Estimated by a model fitted to DFT

formula; functional; remark; work of separation W_sep [J/m2]
Nb3Au(100) on top of MnSe(100); surrogate r2SCAN+rVV10; this method failed a lab check: work of separation; 2.25